tetragonal Co2B(101) on pyrite-type RuSe2(100); ML-r2SCAN+rVV10 (remark: this method failed a lab check); work of separation: 2.27 J/m²
orthorhombic MgTi2Po5 (Cmcm, no. 63), neutral V_Po, Po-rich; ML-r2SCAN; formation energy: 1.47 eV